Estimated by a model fitted to DFT

Task: estimate the ML-r2SCAN+rVV10 result for scandium nitride (100) on potassium oxide (111).
Answer: work of separation 0.34 J/m²

Task: estimate the ML-r2SCAN+rVV10 result for ruthenium(0001) on Co2MnGe(110).
Answer: work of separation 4.8 J/m²